Rough figures, taken from calculations and perturbed at random.

Our approximate DFT (r2SCAN) estimate of the E(impurity at interface) − E(impurity in bulk Si) for Zn in place of Ge or Si at the interface of Si0.5Ge0.5 on Si(110) (0.6×10¹⁴ per cm²) (remark: the alloy is an ordered stand-in) is -0.5 eV.
The approximate hybrid DFT (HSE06) number for the pairing energy (neutral defects, energy released on pairing) of F_O–Vac_Si in Si2N2O (disilicon dinitride oxide) (Cmc2_1) (remark: the host may rearrange around F_O–v_Si(0); the host may rearrange around F_O(0); v_Si can rearrange into a lower defect) is about 5.0 eV.
Note on R-3m Ba3V2O8(0001) on P-3m1 SnSe2(0001): conduction band step from the substrate to the film with approximate r²SCAN+rVV10 with HSE06 band edges is about 4.7 eV.
The approximate DFT (r2SCAN) value of the segregation free energy at grain boundaries (ΔF_seg) for Cr in the Ru matrix (T = 450 K) is about -0.21 eV.
We consider Sb_i migration in β-trisilicon tetranitride (q = +1), for which the approximate DFT (r2SCAN) migration energy along [0 0 1] is 0.10 eV.
With approximate r²SCAN+rVV10 with HSE06 band edges, the valence band step from the substrate to the film for SrCaSi(001) [Pnma] on HfS2(0001) [P-3m1] is about 1.32 eV.
The bulk-to-interface segregation energy ΔE_seg (In0.5Al0.5P bulk reference) for interstitial H at the In0.5Al0.5P/In0.5Ga0.5P(001) interface (1.55 x 10^14 cm^-2), according to approximate DFT (r2SCAN), is -0.11 eV.
This section concerns In0.8125Ga0.1875Sb/InSb on InSb(001) (remark: a layer has next to no gap), whose conduction band step from the first layer to the second layer in approximate HSE06 + SOC is about 0.18 eV.
System: a Σ11(113) copper grain boundary containing interstitial carbon at position 1 in a 2-fold supercell; functional: approximate DFT (r2SCAN); segregation energy normalized by the number of defects: about -1.0 eV.
System: ScSi on 6H-SiC(0001) (remark: this method failed its lab check); functional: approximate r²SCAN with HSE06 band edges; barrier height Φ_Bn: about 1.52 eV.
The ε(0/+) − E_v that approximate PBE0 assigns to Ga_Si–Sn_Si in α-quartz silicon dioxide (remark: the host may rearrange around Ga_Si–Sn_Si(+1)) is 1.02 eV.
The entry for the In0.25Al0.125Ga0.625As–AlGaAs (Al fraction 0.3125) heterointerface (substrate: GaAs(001)) records the approximate HSE06 + SOC valence band step from the second layer to the first layer as 0.26 eV.
Within approximate PBE0, the ε(2+/3+) − E_v for N_O–Y_Hf in monoclinic hafnium dioxide (P2_1/c) (remark: the host may rearrange around N_O–Y_Hf(+2)) comes to about 1.9 eV.
Here the pairing energy (neutral defects, energy released on pairing) for S_C–C_i in diamond (carbon) (remark: the host may rearrange around S_C–C_i(0)) is given by approximate hybrid DFT (HSE06) as 5.72 eV.
Here the pairing energy (Sb_Si^+ + O_i^0 -> (Sb_Si–O_i)^+, energy released on pairing) for Sb_Si–O_i in zinc-blende SiGe (F-43m, ordered mixed crystal) is given by approximate DFT (r2SCAN) as about -0.65 eV.
For the ZnCdSe (Zn fraction 0.1875)–ZnCdSe (Zn fraction 0.0625) heterointerface (substrate: ZnTe(001)), the conduction band step from the first layer to the second layer expected from approximate HSE06 + SOC is 0.0 eV.
Approximate hybrid DFT (HSE06) puts the pairing energy (neutral defects, energy released on pairing) for Sb on Si's site next to Sn on Si's site in diamond cubic Si (Fd-3m) at 0.01 eV.
For Sr_Hf–Sr_Hf in ferroelectric orthorhombic hafnium dioxide, the metastable E_c − ε(0/+) at the approximate hybrid DFT (HSE06) level of theory is 5.49 eV.
